Surrogate-model predictions

film of CuS2(100) on Pd(111) by ML-predicted r²SCAN+rVV10 -> W_sep 2.08 J m-2
film of Ti4O5(001) on Be(10-11) by ML-predicted r²SCAN+rVV10 -> W_sep 2.4 J m-2
film of PdGa(110) on TaSe3(001) by ML-predicted r²SCAN+rVV10 -> W_sep 1.2 J m-2
film of LaPt2(111) on CoPt(001) by ML-predicted r²SCAN+rVV10 -> W_sep 3.56 J m-2
film of FeAl6(100) on cubic ZrO2(110) by ML-predicted r²SCAN+rVV10 (remark: this method failed a lab check: work of separation) -> W_sep 2.01 J m-2
film of Er(10-11) on PrMg2(110) by ML-predicted r²SCAN+rVV10 -> W_sep 2.1 J m-2
film of Ta2AlC(0001) on Li(110) by ML-predicted r²SCAN+rVV10 -> W_sep 2.47 J m-2
P-3m1 SrMg2As2(0001) on P63/mmc K3P(10-10) by ML-predicted r²SCAN+rVV10 -> W_sep 0.5 J m-2
TiN(001) deposited on N-terminated Ti3AlN(111) (antiperovskite type) by ML-predicted r²SCAN+rVV10 (remark: this method has passed no lab check, and failed one on pairs that react) -> W_sep 2.14 J m-2
Li(110) deposited on NiSi(210) (MnP type) by ML-predicted r²SCAN+rVV10 (remark: this method has passed no lab check, and failed one on pairs that react) -> W_sep 2.4 J m-2
film of Ir(111) on Pb(111) by ML-predicted r²SCAN+rVV10 -> W_sep 2.88 J m-2
film of Ag(110) on Ga(111) by ML-predicted r²SCAN+rVV10 -> W_sep 1.84 J m-2
P63/mmc InSe(0001) on Cmcm CaPtO3(001) by ML-predicted r²SCAN+rVV10 -> W_sep 0.33 J m-2
Zr(0001) deposited on Ca-terminated CaSnO3(010) (orthorhombic perovskite type) by ML-predicted r²SCAN+rVV10 (remark: this method failed a lab check: a work of adhesion's change between two substrates) -> W_sep 1.99 J m-2
Ta(110) on Sn-ended Zr2SnC(0001) (211 MAX structure) by ML-predicted r²SCAN+rVV10 (remark: this method has passed no lab check, and failed one on pairs that react) -> W_sep 3.67 J m-2
I4/mmm TiH2(112) on P63/mmc Ti(0001) by ML-predicted r²SCAN+rVV10 -> W_sep 3.34 J m-2
film of BaAg5(10-10) on Ba2PbO4(001) by ML-predicted r²SCAN+rVV10 (remark: this method failed a lab check: work of separation) -> W_sep 1.09 J m-2
film of ε-GaSe(0001) on PbTe(100) by ML-predicted r²SCAN+rVV10 -> W_sep 0.27 J m-2
film of Ag(111) on SrN6(011) by ML-predicted r²SCAN+rVV10 (remark: this method failed a lab check: work of separation) -> W_sep 0.44 J m-2
P-421c Pd4S(100) on P4/nmm Ta2Se(001) by ML-predicted r²SCAN+rVV10 -> W_sep 1.37 J m-2
C2/c ZrMo2O8(20-1) on P63/m AcCl3(10-10) by ML-predicted r²SCAN+rVV10 -> W_sep 0.77 J m-2
film of WC(10-10) on fcc Co(100) by ML-predicted r²SCAN+rVV10 -> W_sep 5.15 J m-2
film of TmTl(111) on BaO2(001) by ML-predicted r²SCAN+rVV10 (remark: this method failed a lab check: work of separation) -> W_sep 2.53 J m-2
film of HfTe3(001) on Ag(110) by ML-predicted r²SCAN+rVV10 -> W_sep 1.1 J m-2